Machine-learning estimates for possibly hypothetical materials (not calculations)

When In0.25Al0.125Ga0.625N/Al0.9375Ga0.0625N on GaN(0001) is calculated with ML-HSE06+SOC (remark: this method failed a lab check), the hole barrier from the first layer into the second is 0.69 eV.
When the InP/AlAsSb (87.5% Sb) interface, pseudomorphic on In₀.₆₂₅Ga₀.₃₇₅P(110) is calculated with ML-HSE06+SOC (remark: this method failed a lab check), the hole barrier from the first layer into the second is -0.89 eV.
We ran ML-HSE06+SOC on the GaAsSb (93.75% Sb)/GaPSb (25% Sb) interface, pseudomorphic on GaAs(001) (remark: this method failed a lab check) and found that its hole barrier from the first layer into the second is 0.98 eV.
We ran ML-HSE06+SOC on GaAs0.4375Sb0.5625/GaAs0.8125P0.1875 on GaAs(001) (remark: this method failed a lab check) and found that its hole barrier from the first layer into the second is 0.79 eV.
We ran ML-HSE06+SOC on In0.1875Ga0.8125As0.25Sb0.75/In0.1875Al0.8125P on GaAs(001) (remark: this method failed a lab check) and found that its hole barrier from the first layer into the second is 1.83 eV.
When the Al₀.₃₇₅Ga₀.₆₂₅As₀.₅₆₂₅Sb₀.₄₃₇₅/InAlAs (31.25% In) interface, pseudomorphic on CdSe(110) is calculated with ML-HSE06+SOC (remark: this method failed a lab check), the hole barrier from the first layer into the second is 0.43 eV.
When the InGaAs (31.25% In)/AlAsP (31.25% P) interface, pseudomorphic on GaAs(001) is calculated with ML-HSE06+SOC (remark: this method failed a lab check), the hole barrier from the first layer into the second is 0.81 eV.
We ran ML-HSE06+SOC on AlAs0.5625P0.25Sb0.1875/InP on GaAs(110) (remark: this method failed a lab check) and found that its hole barrier from the first layer into the second is -0.01 eV.
We ran ML-HSE06+SOC on the In₀.₂₅Ga₀.₇₅As₀.₁₈₇₅P₀.₈₁₂₅/Al₀.₆₈₇₅Ga₀.₃₁₂₅As₀.₉₃₇₅P₀.₀₆₂₅ interface, pseudomorphic on Al₀.₅₆₂₅Ga₀.₄₃₇₅As(001) (remark: this method failed a lab check) and found that its hole barrier from the first layer into the second is 0.10 eV.
When CdSe/Al0.875Ga0.125Sb on GaSb(110) is calculated with ML-HSE06+SOC (remark: this method failed a lab check), the hole barrier from the first layer into the second is -1.28 eV.
We ran ML-HSE06+SOC on Zn0.4375Cd0.5625Se/MgS0.5Se0.5 on InP(001) (remark: this method failed a lab check) and found that its hole barrier from the first layer into the second is 1.02 eV.
We ran ML-HSE06+SOC on the GaP/AlAsP (31.25% P) interface, pseudomorphic on GaAs(001) (remark: this method failed a lab check) and found that its hole barrier from the first layer into the second is 0.40 eV.
We ran ML-HSE06+SOC on the AlGaAs (37.5% Al)/AlAsP (50% P) interface, pseudomorphic on GaAs₀.₉₃₇₅Sb₀.₀₆₂₅(001) (remark: this method failed a lab check) and found that its hole barrier from the first layer into the second is 0.52 eV.
When Hg0.375Zn0.625S0.625Se0.375/GaAs on GaAs(001) is calculated with ML-HSE06+SOC (remark: this method failed a lab check), the hole barrier from the first layer into the second is -0.80 eV.
When the In₀.₂₅Al₀.₆₈₇₅Ga₀.₀₆₂₅As₀.₇₅P₀.₂₅/In₀.₁₈₇₅Al₀.₂₅Ga₀.₅₆₂₅As₀.₈₇₅Sb₀.₁₂₅ interface, pseudomorphic on In₀.₂₅Ga₀.₇₅As(001) is calculated with ML-HSE06+SOC (remark: this method failed a lab check), the hole barrier from the first layer into the second is -0.51 eV.
We ran ML-HSE06+SOC on Ge0.90625Sn0.09375/ZnS0.5Se0.375Te0.125 on GaAs(001) (remark: this method failed a lab check) and found that its hole barrier from the first layer into the second is 1.61 eV.
When the ZnCdSe (25% Zn)/Al₀.₆₂₅Ga₀.₃₇₅As₀.₄₃₇₅Sb₀.₅₆₂₅ interface, pseudomorphic on InP(001) is calculated with ML-HSE06+SOC (remark: this method failed a lab check), the hole barrier from the first layer into the second is -1.07 eV.
When the Ge/ZnMgS (37.5% Zn) interface, pseudomorphic on GaAs(110) is calculated with ML-HSE06+SOC (remark: this method failed a lab check), the hole barrier from the first layer into the second is 2.50 eV.
When the In₀.₆₂₅Al₀.₀₆₂₅Ga₀.₃₁₂₅P/InGaAs (43.75% In) interface, pseudomorphic on InAs(001) is calculated with ML-HSE06+SOC (remark: this method failed a lab check), the hole barrier from the first layer into the second is -0.29 eV.
When the AlAsP (37.5% P)/InAlAs (31.25% In) interface, pseudomorphic on Ge(110) is calculated with ML-HSE06+SOC (remark: this method failed a lab check), the hole barrier from the first layer into the second is -0.49 eV.
We ran ML-HSE06+SOC on the GaSb/In₀.₂₅Al₀.₆₈₇₅Ga₀.₀₆₂₅As interface, pseudomorphic on In₀.₁₂₅Ga₀.₈₇₅P(110) (remark: this method failed a lab check) and found that its hole barrier from the first layer into the second is 1.45 eV.
We ran ML-HSE06+SOC on the In₀.₅Ga₀.₅As₀.₅P₀.₅/In₀.₃₇₅Al₀.₁₂₅Ga₀.₅As interface, pseudomorphic on InP(001) (remark: this method failed a lab check) and found that its hole barrier from the first layer into the second is -0.09 eV.
We ran ML-HSE06+SOC on the InAlAs (31.25% In)/MgSeTe (25% Te) interface, pseudomorphic on InP(001) (remark: this method failed a lab check) and found that its hole barrier from the first layer into the second is 0.91 eV.
When the GaAsSb (37.5% Sb)/InP interface, pseudomorphic on GaSb(110) is calculated with ML-HSE06+SOC (remark: this method failed a lab check), the hole barrier from the first layer into the second is 0.70 eV.
When the In₀.₀₆₂₅Al₀.₈₁₂₅Ga₀.₁₂₅N/In₀.₂₅Al₀.₅Ga₀.₂₅N interface, pseudomorphic on GaN(0001) is calculated with ML-HSE06+SOC (remark: this method failed a lab check), the hole barrier from the first layer into the second is -0.43 eV.
We ran ML-HSE06+SOC on the InGaSb (31.25% In)/InAlAs (75% In) interface, pseudomorphic on InP(110) (remark: this method failed a lab check) and found that its hole barrier from the first layer into the second is 1.07 eV.
We ran ML-HSE06+SOC on In0.8125Al0.1875As0.8125Sb0.1875/In0.625Al0.1875Ga0.1875As0.125Sb0.875 on In0.6875Al0.3125As(001) (remark: this method failed a lab check) and found that its hole barrier from the first layer into the second is -0.61 eV.
We ran ML-HSE06+SOC on Al0.125Ga0.875As/InAs0.3125P0.6875 on InAs0.0625P0.9375(001) (remark: this method failed a lab check) and found that its hole barrier from the first layer into the second is 0.35 eV.
We ran ML-HSE06+SOC on the Ge/SiSn (3.125% Sn) interface, pseudomorphic on Ge₀.₉₀₆₂₅Sn₀.₀₉₃₇₅(110) (remark: this method failed a lab check) and found that its hole barrier from the first layer into the second is 0.48 eV.
We ran ML-HSE06+SOC on the In₀.₆₈₇₅Al₀.₃₁₂₅As₀.₇₅P₀.₂₅/InGaP (62.5% In) interface, pseudomorphic on InP(001) (remark: this method failed a lab check) and found that its hole barrier from the first layer into the second is 0.06 eV.
When the In₀.₆₈₇₅Al₀.₃₁₂₅As₀.₆₂₅P₀.₃₇₅/InGaAs (75% In) interface, pseudomorphic on InP(001) is calculated with ML-HSE06+SOC (remark: this method failed a lab check), the hole barrier from the first layer into the second is -0.36 eV.
We ran ML-HSE06+SOC on the SiGe (40.625% Ge)/SiGe (25% Ge) interface, pseudomorphic on InP(001) (remark: this method failed a lab check) and found that its hole barrier from the first layer into the second is 0.08 eV.